# Machine-learning estimates for real and hypothetical materials (not simulated directly)

According to an ML model of a dielectric-dependent hybrid + spin-orbit coupling, the interface of β-Al$_{0.5}$In$_{0.25}$Ga$_{1.25}$O$_{3}$ with β-Al$_{1.25}$In$_{0.5}$Ga$_{0.25}$O$_{3}$ on β-Ga$_{2}$O$_{3}$(001) (remark: this method failed a lab check) has an E$_{v}$(β-Al$_{0.5}$In$_{0.25}$Ga$_{1.25}$O$_{3}$) - E$_{v}$(β-Al$_{1.25}$In$_{0.5}$Ga$_{0.25}$O$_{3}$) of 0.18 eV.
At the ML model of a dielectric-dependent hybrid + spin-orbit coupling level, β-Al0.5In0.25Ga1.25O3/β-In0.5Ga1.5O3 on β-Ga2O3(−201) (remark: this method failed a lab check) shows an E$_{v}$(β-Al$_{0.5}$In$_{0.25}$Ga$_{1.25}$O$_{3}$) - E$_{v}$(β-In$_{0.5}$Ga$_{1.5}$O$_{3}$) of -0.17 eV.
At the ML model of a dielectric-dependent hybrid + spin-orbit coupling level, the interface of PbHf$_{x}$Ti$_{1-x}$O$_{3}$ (x = 0.25) with LaAl$_{x}$Lu$_{1-x}$O$_{3}$ (x = 0.5) on LaAl$_{0.5}$Lu$_{0.5}$O$_{3}$(001) (remark: this method failed a lab check) shows an E$_{v}$(PbHf$_{0.25}$Ti$_{0.75}$O$_{3}$) - E$_{v}$(LaAl$_{0.5}$Lu$_{0.5}$O$_{3}$) of 0.83 eV.
According to an ML model of a dielectric-dependent hybrid + spin-orbit coupling, SrHf0.5Ti0.5O3/NaSbO3 on LaAl0.5In0.5O3(001) (remark: this method failed a lab check) has an E$_{v}$(SrHf$_{0.5}$Ti$_{0.5}$O$_{3}$) - E$_{v}$(NaSbO$_{3}$) of 0.48 eV.
According to an ML model of a dielectric-dependent hybrid + spin-orbit coupling, Sr0.5Pb0.5ZrO3/KTa0.75Nb0.25O3 on SrSnO3(001) (remark: this method failed a lab check) has an E$_{v}$(Sr$_{0.5}$Pb$_{0.5}$ZrO$_{3}$) - E$_{v}$(KTa$_{0.75}$Nb$_{0.25}$O$_{3}$) of 0.89 eV.
At the ML model of a dielectric-dependent hybrid + spin-orbit coupling level, K0.5Ag0.5NbO3/BaTiO3 on LaAl0.75In0.25O3(001) (remark: this method failed a lab check) shows an E$_{v}$(K$_{0.5}$Ag$_{0.5}$NbO$_{3}$) - E$_{v}$(BaTiO$_{3}$) of 0.26 eV.
According to an ML model of a dielectric-dependent hybrid + spin-orbit coupling, the interface of BiGaO$_{3}$ with LaSc$_{x}$Lu$_{1-x}$O$_{3}$ (x = 0.75) on BaSn$_{0.25}$Ti$_{0.75}$O$_{3}$(001) (remark: this method failed a lab check) has an E$_{v}$(BiGaO$_{3}$) - E$_{v}$(LaSc$_{0.75}$Lu$_{0.25}$O$_{3}$) of 0.62 eV.
At the ML model of a dielectric-dependent hybrid + spin-orbit coupling level, the interface of AgNbO$_{3}$ with KNbO$_{3}$ on Ba$_{0.5}$Pb$_{0.5}$Sn$_{0.5}$Ti$_{0.5}$O$_{3}$(001) (remark: this method failed a lab check) shows an E$_{v}$(AgNbO$_{3}$) - E$_{v}$(KNbO$_{3}$) of 0.51 eV.
According to an ML model of a dielectric-dependent hybrid + spin-orbit coupling, Y0.5Bi0.5GaO3/LaAl0.5Ga0.5O3 on PrScO3(001) (remark: this method failed a lab check) has an E$_{v}$(Y$_{0.5}$Bi$_{0.5}$GaO$_{3}$) - E$_{v}$(LaAl$_{0.5}$Ga$_{0.5}$O$_{3}$) of 0.72 eV.
According to an ML model of a dielectric-dependent hybrid + spin-orbit coupling, the interface of β-Al$_{0.25}$In$_{0.25}$Ga$_{1.5}$O$_{3}$ with β-Al$_{1.25}$In$_{0.5}$Ga$_{0.25}$O$_{3}$ on β-Al$_{0.25}$Ga$_{1.75}$O$_{3}$(−201) (remark: this method failed a lab check) has an E$_{v}$(β-Al$_{0.25}$In$_{0.25}$Ga$_{1.5}$O$_{3}$) - E$_{v}$(β-Al$_{1.25}$In$_{0.5}$Ga$_{0.25}$O$_{3}$) of 0.01 eV.
At the ML model of a dielectric-dependent hybrid + spin-orbit coupling level, the interface of β-Al$_{0.25}$In$_{0.25}$Ga$_{1.5}$O$_{3}$ with β-AlIn$_{x}$Ga$_{1-x}$O$_{3}$ (x = 0.25) on β-Al$_{1.25}$Ga$_{0.75}$O$_{3}$(010) (remark: this method failed a lab check) shows an E$_{v}$(β-Al$_{0.25}$In$_{0.25}$Ga$_{1.5}$O$_{3}$) - E$_{v}$(β-AlIn$_{0.25}$Ga$_{0.75}$O$_{3}$) of 0.12 eV.
According to an ML model of a dielectric-dependent hybrid + spin-orbit coupling, the interface of β-(Al$_{x}$In$_{1-x}$)$_{2}$O$_{3}$ (x = 0.75) with β-(Al$_{x}$Ga$_{1-x}$)$_{2}$O$_{3}$ (x = 0.375) on β-Al$_{0.5}$Ga$_{1.5}$O$_{3}$(001) (remark: this method failed a lab check) has an E$_{v}$(β-Al$_{1.5}$In$_{0.5}$O$_{3}$) - E$_{v}$(β-Al$_{0.75}$Ga$_{1.25}$O$_{3}$) of -0.13 eV.
At the ML model of a dielectric-dependent hybrid + spin-orbit coupling level, the interface of SrZrO$_{3}$ with PbSnO$_{3}$ on Sr$_{0.5}$Pb$_{0.5}$Hf$_{0.75}$Ti$_{0.25}$O$_{3}$(001) (remark: this method failed a lab check) shows an E$_{v}$(SrZrO$_{3}$) - E$_{v}$(PbSnO$_{3}$) of -1.01 eV.
At the ML model of a dielectric-dependent hybrid + spin-orbit coupling level, the interface of LaGaO$_{3}$ with La$_{x}$Bi$_{1-x}$ScO$_{3}$ (x = 0.5) on KNbO$_{3}$(001) (remark: this method failed a lab check) shows an E$_{v}$(LaGaO$_{3}$) - E$_{v}$(La$_{0.5}$Bi$_{0.5}$ScO$_{3}$) of -0.85 eV.
At the ML model of a dielectric-dependent hybrid + spin-orbit coupling level, BaTiO3/Ba0.5Sr0.5TiO3 on SrTiO3(001) (remark: this method failed a lab check) shows an E$_{v}$(BaTiO$_{3}$) - E$_{v}$(Ba$_{0.5}$Sr$_{0.5}$TiO$_{3}$) of 0.06 eV.
According to an ML model of a dielectric-dependent hybrid + spin-orbit coupling, the interface of SrHfO$_{3}$ with LaScO$_{3}$ on PbSnO$_{3}$(001) (remark: this method failed a lab check) has an E$_{v}$(SrHfO$_{3}$) - E$_{v}$(LaScO$_{3}$) of -0.52 eV.
At the ML model of a dielectric-dependent hybrid + spin-orbit coupling level, NaTaO3/LaAlO3 on Na0.5Ag0.5Ta0.5Nb0.5O3(001) (remark: this method failed a lab check) shows an E$_{v}$(NaTaO$_{3}$) - E$_{v}$(LaAlO$_{3}$) of -0.31 eV.
At the ML model of a dielectric-dependent hybrid + spin-orbit coupling level, the interface of AgTa$_{x}$Sb$_{1-x}$O$_{3}$ (x = 0.75) with CaZr$_{x}$Ti$_{1-x}$O$_{3}$ (x = 0.75) on SrTiO$_{3}$(001) (remark: this method failed a lab check) shows an E$_{v}$(AgTa$_{0.75}$Sb$_{0.25}$O$_{3}$) - E$_{v}$(CaZr$_{0.75}$Ti$_{0.25}$O$_{3}$) of 0.77 eV.
According to an ML model of a dielectric-dependent hybrid + spin-orbit coupling, Ba0.5Ca0.5TiO3/SrSn0.5Ti0.5O3 on PbSnO3(001) (remark: this method failed a lab check) has an E$_{v}$(Ba$_{0.5}$Ca$_{0.5}$TiO$_{3}$) - E$_{v}$(SrSn$_{0.5}$Ti$_{0.5}$O$_{3}$) of 0.56 eV.
At the ML model of a dielectric-dependent hybrid + spin-orbit coupling level, the interface of SrZr$_{x}$Sn$_{1-x}$O$_{3}$ (x = 0.25) with K$_{x}$Ag$_{1-x}$TaO$_{3}$ (x = 0.5) on BaSnO$_{3}$(001) (remark: this method failed a lab check) shows an E$_{v}$(SrZr$_{0.25}$Sn$_{0.75}$O$_{3}$) - E$_{v}$(K$_{0.5}$Ag$_{0.5}$TaO$_{3}$) of -0.70 eV.
At the ML model of a dielectric-dependent hybrid + spin-orbit coupling level, the interface of Sr$_{x}$Ca$_{1-x}$TiO$_{3}$ (x = 0.5) with KTa$_{x}$Nb$_{1-x}$O$_{3}$ (x = 0.5) on AgNbO$_{3}$(001) (remark: this method failed a lab check) shows an E$_{v}$(Sr$_{0.5}$Ca$_{0.5}$TiO$_{3}$) - E$_{v}$(KTa$_{0.5}$Nb$_{0.5}$O$_{3}$) of 0.30 eV.
According to an ML model of a dielectric-dependent hybrid + spin-orbit coupling, PbSnO3/K0.5Na0.5NbO3 on BaSnO3(001) (remark: this method failed a lab check) has an E$_{v}$(PbSnO$_{3}$) - E$_{v}$(K$_{0.5}$Na$_{0.5}$NbO$_{3}$) of 0.18 eV.
According to an ML model of a dielectric-dependent hybrid + spin-orbit coupling, the interface of K$_{x}$Ag$_{1-x}$TaO$_{3}$ (x = 0.5) with KNbO$_{3}$ on PbTiO$_{3}$(001) (remark: this method failed a lab check) has an E$_{v}$(K$_{0.5}$Ag$_{0.5}$TaO$_{3}$) - E$_{v}$(KNbO$_{3}$) of 0.19 eV.
According to an ML model of a dielectric-dependent hybrid + spin-orbit coupling, the interface of BaZr$_{x}$Ti$_{1-x}$O$_{3}$ (x = 0.75) with K$_{x}$Ag$_{1-x}$NbO$_{3}$ (x = 0.5) on AgNbO$_{3}$(001) (remark: this method failed a lab check) has an E$_{v}$(BaZr$_{0.75}$Ti$_{0.25}$O$_{3}$) - E$_{v}$(K$_{0.5}$Ag$_{0.5}$NbO$_{3}$) of -0.54 eV.
According to an ML model of a dielectric-dependent hybrid + spin-orbit coupling, the LaScO3/Ba0.5Sr0.5Hf0.25Sn0.75O3 heterojunction (substrate: BiAl0.25Sc0.75O3(001)) (remark: this method failed a lab check) has an E$_{v}$(LaScO$_{3}$) - E$_{v}$(Ba$_{0.5}$Sr$_{0.5}$Hf$_{0.25}$Sn$_{0.75}$O$_{3}$) of 0.73 eV.
According to an ML model of a dielectric-dependent hybrid + spin-orbit coupling, β-In0.5Ga1.5O3/β-Al1.5Ga0.5O3 on β-Al0.75Ga1.25O3(001) (remark: this method failed a lab check) has an E$_{v}$(β-In$_{0.5}$Ga$_{1.5}$O$_{3}$) - E$_{v}$(β-Al$_{1.5}$Ga$_{0.5}$O$_{3}$) of 0.52 eV.
According to an ML model of a dielectric-dependent hybrid + spin-orbit coupling, the interface of PbHf$_{x}$Sn$_{1-x}$O$_{3}$ (x = 0.75) with Sr$_{x}$Pb$_{1-x}$HfO$_{3}$ (x = 0.5) on SrSnO$_{3}$(001) (remark: this method failed a lab check) has an E$_{v}$(PbHf$_{0.75}$Sn$_{0.25}$O$_{3}$) - E$_{v}$(Sr$_{0.5}$Pb$_{0.5}$HfO$_{3}$) of -0.09 eV.
According to an ML model of a dielectric-dependent hybrid + spin-orbit coupling, the interface of Y$_{x}$Bi$_{1-x}$ScO$_{3}$ (x = 0.5) with K$_{x}$Ag$_{1-x}$NbO$_{3}$ (x = 0.5) on SrTiO$_{3}$(001) (remark: this method failed a lab check) has an E$_{v}$(Y$_{0.5}$Bi$_{0.5}$ScO$_{3}$) - E$_{v}$(K$_{0.5}$Ag$_{0.5}$NbO$_{3}$) of 0.58 eV.
According to an ML model of a dielectric-dependent hybrid + spin-orbit coupling, the interface of β-Al$_{x}$In$_{1-x}$GaO$_{3}$ (x = 0.5) with β-AlGaO$_{3}$ on β-AlGaO$_{3}$(010) (remark: this method failed a lab check) has an E$_{v}$(β-Al$_{0.5}$In$_{0.5}$GaO$_{3}$) - E$_{v}$(β-AlGaO$_{3}$) of 0.32 eV.
At the ML model of a dielectric-dependent hybrid + spin-orbit coupling level, the interface of BaTiO$_{3}$ with K$_{0.5}$Ag$_{0.5}$Ta$_{0.75}$Sb$_{0.25}$O$_{3}$ on Ba$_{0.5}$Pb$_{0.5}$Sn$_{0.5}$Ti$_{0.5}$O$_{3}$(001) (remark: this method failed a lab check) shows an E$_{v}$(BaTiO$_{3}$) - E$_{v}$(K$_{0.5}$Ag$_{0.5}$Ta$_{0.75}$Sb$_{0.25}$O$_{3}$) of 0.31 eV.
At the ML model of a dielectric-dependent hybrid + spin-orbit coupling level, the interface of LaScO$_{3}$ with BaSnO$_{3}$ on KTaO$_{3}$(001) (remark: this method failed a lab check) shows an E$_{v}$(LaScO$_{3}$) - E$_{v}$(BaSnO$_{3}$) of 0.66 eV.
According to an ML model of a dielectric-dependent hybrid + spin-orbit coupling, the interface of KTa$_{x}$Nb$_{1-x}$O$_{3}$ (x = 0.75) with KTa$_{x}$Sb$_{1-x}$O$_{3}$ (x = 0.25) on AgNbO$_{3}$(001) (remark: this method failed a lab check) has an E$_{v}$(KTa$_{0.75}$Nb$_{0.25}$O$_{3}$) - E$_{v}$(KTa$_{0.25}$Sb$_{0.75}$O$_{3}$) of 0.37 eV.